Estimated by a model fitted to DFT

Pm$\bar{3}$m ZrIr$_3$(111) deposited on Fddd TiSi$_2$(010) by ML-r2SCAN+rVV10 => W$_{sep}$ 4.5 J m⁻²
Im$\bar{3}$m Li(110) deposited on Im$\bar{3}$m Ir$_3$Ge$_7$(110) by ML-r2SCAN+rVV10 => W$_{sep}$ 2.2 J m⁻²
Fm$\bar{3}$m LaSe(100) deposited on P4/nmm LaCuOS(102) by ML-r2SCAN+rVV10 (remark: this method failed a lab check: work of separation) => W$_{sep}$ 0.8 J m⁻²
Pm$\bar{3}$m MgPd(111) deposited on Cmce KO(110) by ML-r2SCAN+rVV10 (remark: this method failed a lab check: work of separation) => W$_{sep}$ 0.9 J m⁻²
Pc Ag$_2$ZnSiS$_4$(010) deposited on P6$_3$/mmc TlInS$_2$(0001) by ML-r2SCAN+rVV10 => W$_{sep}$ 0.4 J m⁻²
P6$_3$/mmc Ti$_3$Al(10$\bar{1}$0) deposited on P4$_2$/mnm SnO$_2$(101) by ML-r2SCAN+rVV10 (remark: this method failed a lab check: work of separation) => W$_{sep}$ 5.6 J m⁻²
P$\bar{6}$m2 ZrTe(11$\bar{2}$0) deposited on Pnnm RuP$_2$(010) by ML-r2SCAN+rVV10 (remark: this method failed a lab check: work of separation) => W$_{sep}$ 1.9 J m⁻²
P$\bar{6}$m2 WC(11$\bar{2}$0) deposited on P4$_2$/ncm AuBr(001) by ML-r2SCAN+rVV10 (remark: this method failed a lab check: work of separation) => W$_{sep}$ 1.1 J m⁻²
P4/mmm TiAl(110) deposited on Fd$\bar{3}$m ZrW$_2$(110) by ML-r2SCAN+rVV10 => W$_{sep}$ 4.1 J m⁻²
P6$_3$/mmc ScAl$_3$C$_3$(0001) deposited on Fd$\bar{3}$m Si(111) by ML-r2SCAN+rVV10 => W$_{sep}$ 1.9 J m⁻²
P6$_2$22 TaGe$_2$(10$\bar{1}$0) deposited on R3m NiS(11$\bar{2}$0) by ML-r2SCAN+rVV10 => W$_{sep}$ 2.2 J m⁻²
I4/mmm VNi$_3$(101) deposited on Cmcm NiB(111) by ML-r2SCAN+rVV10 => W$_{sep}$ 5 J m⁻²
Cmcm ScGe(010) deposited on Pm$\bar{3}$m YbHg(100) by ML-r2SCAN+rVV10 => W$_{sep}$ 1.8 J m⁻²
Pna2$_1$ ZnCl$_2$(100) deposited on 6H SiC(10$\bar{1}$0) by ML-r2SCAN+rVV10 => W$_{sep}$ 1.5 J m⁻²
Pm$\bar{3}$m BaMoO$_3$(110) deposited on Pnma YScO$_3$(100) by ML-r2SCAN+rVV10 (remark: this method failed a lab check: work of separation) => W$_{sep}$ 2.8 J m⁻²
R$\bar{3}$m HgIn(01$\bar{1}$2) deposited on Fm$\bar{3}$m KBr(100) by ML-r2SCAN+rVV10 (remark: this method failed a lab check: work of separation) => W$_{sep}$ 0.3 J m⁻²
Fm-3m CoSi2(111) on Pm-3m Ni3Si(111) by ML-r2SCAN+rVV10 => W$_{sep}$ 3.5 J m⁻²
Im-3m K(100) on Fm-3m GeTe(100) by ML-r2SCAN+rVV10 (remark: this method failed a lab check: work of separation) => W$_{sep}$ 0.6 J m⁻²
Im$\bar{3}$m Fe(110) deposited on Cmce LaOS(111) by ML-r2SCAN+rVV10 (remark: this method failed a lab check: work of separation) => W$_{sep}$ 1.2 J m⁻²
F$\bar{4}$3m AlAs(111)A deposited on I4/mmm La$_2$O$_2$Te(101) by ML-r2SCAN+rVV10 => W$_{sep}$ 1 J m⁻²
Fm$\bar{3}$m Rh(110) deposited on R32 Ni$_3$S$_2$(10$\bar{1}$1) by ML-r2SCAN+rVV10 => W$_{sep}$ 3 J m⁻²
Pm$\bar{3}$m ErMg(110) deposited on Pnma Ca$_2$GeO$_4$(010) by ML-r2SCAN+rVV10 (remark: this method failed a lab check: work of separation) => W$_{sep}$ 1.5 J m⁻²
Pm$\bar{3}$m Ni$_3$Si(110) deposited on P6$_2$22 NbSi$_2$(10$\bar{1}$0) by ML-r2SCAN+rVV10 => W$_{sep}$ 5.1 J m⁻²
Pm$\bar{3}$m HoHg(100) deposited on Fm$\bar{3}$m ScN(100) by ML-r2SCAN+rVV10 (remark: this method failed a lab check: work of separation) => W$_{sep}$ 1.9 J m⁻²
Pt(001) on K-ended KMgF3(001) (cubic perovskite structure) by ML-r2SCAN+rVV10 (remark: this method failed a lab check: a work of adhesion's change between two substrates) => W$_{sep}$ 0.4 J m⁻²
Im-3m W(110) on P4/nmm CaHCl(001) by ML-r2SCAN+rVV10 (remark: this method failed a lab check: work of separation) => W$_{sep}$ 0.5 J m⁻²
Fm$\bar{3}$m HoTe(100) deposited on P6$_3$/mmc C(0001) by ML-r2SCAN+rVV10 => W$_{sep}$ 0.4 J m⁻²
Fd-3m LuRh2(111) on Fmmm Cs2P3(111) by ML-r2SCAN+rVV10 (remark: this method failed a lab check: work of separation) => W$_{sep}$ 1.3 J m⁻²
Pna21 ZnSiN2(100) on I41/a BaAu2O4(100) by ML-r2SCAN+rVV10 => W$_{sep}$ 2.1 J m⁻²
Pm$\bar{3}$m YPt$_3$(110) deposited on I4$_1$/amd CaCrO$_4$(101) by ML-r2SCAN+rVV10 (remark: this method failed a lab check: work of separation) => W$_{sep}$ 1.9 J m⁻²
P2$_1$3 RuSi(100) deposited on P2/c MgWO$_4$(010) by ML-r2SCAN+rVV10 => W$_{sep}$ 0.9 J m⁻²
Pm$\bar{3}$n Nb$_3$Te(111) deposited on Pnnm RuP$_2$(010) by ML-r2SCAN+rVV10 (remark: this method failed a lab check: work of separation) => W$_{sep}$ 3.2 J m⁻²